Learned estimates of DFT results for materials that may not exist:

Task: estimate the ML-DD-RSH-CAM result for a substitutional Zr impurity at the La site in LaCuOS (P4/nmm, tetragonal) (remark: further charges may be stable).
Answer: E(+/0) - E_VBM 2.13 eV

Task: estimate the ML-DFT-HSE06 result for a vacant H site in MnMoO4·H2O (P-1, triclinic) (remark: further charges may be stable).
Answer: E(+/0) - E_VBM 0.73 eV